Task: estimate the ML-r²SCAN+rVV10 result for amorphous Ti79Zr21 oxide (remark: a learned potential made the glass).
Answer: ⟨CN_cation⟩ 5.9

Q: What does ML-r2SCAN give for V$_8$Al$_4$CAs$_3$ (P-3m1)?
A: The ρλ along the worst axis is 51 ×10⁻¹⁶ Ω m².

Task: estimate the ML-r2SCAN result for PdGeS (Pca2$_1$).
Answer: effective g$_{33}$ along the optimum direction 11 mV m/N

Task: estimate the ML-r²SCAN+U result for Ba$_3$Ni$_2$O$_5$ (Immm).
Answer: valence band DOS mass 5 m0

Task: estimate the ML-r2SCAN result for Y$_6$Al$_2$O (Fm-3m).
Answer: C$_{abs}$/V of a small sphere in water (700–1350 nm) 5.4 μm²/μm³

Task: estimate the ML-r2SCAN result for Hf$_3$Mg$_4$Pt$_4$ (P-1).
Answer: real dielectric function ε$_1$(633 nm) -3

Task: estimate the ML-r2SCAN result for Mg$_2$Ge$_2$As$_3$P$_4$ (Cc).
Answer: largest electromechanical coupling k_t² 0.3 %

Q: What does ML-r²SCAN+U give for Ag$_2$Mn(CO$_3$)$_2$ (R-3)?
A: The valence band DOS mass is 9 m0.

Q: What does ML-r2SCAN give for cubic Ca2MnO6W (Fm-3m, No. 225)?
A: The specific heat at constant volume at 298 K is 0.48 J/g·K.

Task: estimate the ML-r²SCAN+rVV10 result for MgMnCl6 (P-31c).
Answer: crystallographic density D$_x$ 2.6 g cm⁻³

Task: estimate the ML-r²SCAN+U result for Ba15BiCu8W8O48 (P1).
Answer: energy of the lowest non-ferromagnetic order relative to the ferromagnetic state -4 meV per magnetic atom

Task: estimate the ML-r²SCAN+U result for BeRu$_2$Cr$_3$S$_{12}$ (P-1).
Answer: magnetic moment 0.00 μB/atom

Task: estimate the ML-r2SCAN result for Nb$_3$Cu$_2$Bi$_2$ (P4/mmm).
Answer: resistivity–mean free path product along the best axis 13 ×10⁻¹⁶ Ω m²

Task: estimate the ML-r2SCAN result for Y$_{14}$Mg$_2$Zr$_3$Ag$_8$Ir$_7$ (Pmm2).
Answer: C$_{abs}$/V of a small sphere in water (700–1350 nm) 5.8 μm²/μm³

Q: What does ML-r2SCAN give for MgIrPtSi (F-43m)?
A: The reflectance at a wavelength of 450 nm is 40 %.

Q: What does ML-r²SCAN+rVV10 and r²SCAN give for Li$_2$GeTe$_2$S (Cmc2$_1$)?
A: The magnitude of the hydrostatic piezoelectric strain constant is 2.4 pC/N.